ML estimates for real and hypothetical materials (not first-principles results):

Within ML-r2SCAN meta-GGA, NbB2 on Si(001), with segregated N is found to have a specific interfacial energy of 1.20 J/m2.

ErGa3 deposited on AlGaAs2(001) was studied in ML-r2SCAN meta-GGA, where its specific interfacial energy equals 0.14 J/m2.

Within ML-r2SCAN meta-GGA, NiAs2 deposited on ZnO(000-1) is found to have a specific interfacial energy of 1.46 J/m2.

PtCoO2 deposited on Si(001) was studied in ML-r2SCAN meta-GGA, where its specific interfacial energy equals -4.82 J/m2.

Within ML-r2SCAN meta-GGA, NbRh deposited on AlGaN2(000-1) is found to have a specific interfacial energy of 0.54 J/m2.

MgIn deposited on Si(111) was studied in ML-r2SCAN meta-GGA, where its specific interfacial energy equals 0.60 J/m2.

Within ML-r2SCAN meta-GGA, AgZn on InGaP2(110) is found to have a specific interfacial energy of 0.67 J/m2.

Pd2As deposited on AlP(001) was studied in ML-r2SCAN meta-GGA, where its specific interfacial energy equals 0.54 J/m2.

Within ML-r2SCAN meta-GGA, Ta5B6 deposited on CdTe(001) is found to have a specific interfacial energy of 1.75 J/m2.

Within ML-r2SCAN meta-GGA, ZrCr2 on InGaAs2(110) is found to have a specific interfacial energy of -0.03 J/m2.

Within ML-r2SCAN meta-GGA, Ga deposited on CdZnTe2(110) is found to have a specific interfacial energy of 0.54 J/m2.

HfGe on AlSb(001) was studied in ML-r2SCAN meta-GGA, where its specific interfacial energy equals 1.03 J/m2.

Within ML-r2SCAN meta-GGA, HfMo2 deposited on InP(110) is found to have a specific interfacial energy of 0.07 J/m2.

Within ML-r2SCAN meta-GGA, Co on AlN(10-10) is found to have a specific interfacial energy of 3.41 J/m2.

Within ML-r2SCAN meta-GGA, TaRu deposited on 6H-SiC(0001) is found to have a specific interfacial energy of 1.20 J/m2.

Pb deposited on BP(110) was studied in ML-r2SCAN meta-GGA, where its specific interfacial energy equals 1.61 J/m2.

ZrNi3 deposited on Si(001) was studied in ML-r2SCAN meta-GGA, where its specific interfacial energy equals 0.16 J/m2.

Tb deposited on BeTe(001) was studied in ML-r2SCAN meta-GGA, where its specific interfacial energy equals -1.58 J/m2.

Within ML-r2SCAN meta-GGA, Ta2Ni on Ge(110) is found to have a specific interfacial energy of 0.73 J/m2.

Within ML-r2SCAN meta-GGA, TaV2 deposited on GaP(001) is found to have a specific interfacial energy of -0.12 J/m2.

SrGe deposited on ZnO(0001) was studied in ML-r2SCAN meta-GGA, where its specific interfacial energy equals -1.45 J/m2.

WNi4 deposited on AlP(110) was studied in ML-r2SCAN meta-GGA, where its specific interfacial energy equals 0.74 J/m2.

Within ML-r2SCAN meta-GGA, Zr2Si deposited on GaN(0001) is found to have a specific interfacial energy of -0.92 J/m2.

Within ML-r2SCAN meta-GGA, ScPt3 deposited on Ge(001) is found to have a specific interfacial energy of 0.37 J/m2.